Approximate values from a learned model for real and hypothetical materials (not simulated directly):

## YOs4Si2 (space group P42/mnm)
ML-r²SCAN results
phonon-limited resistivity at 300 K: 71 μΩ cm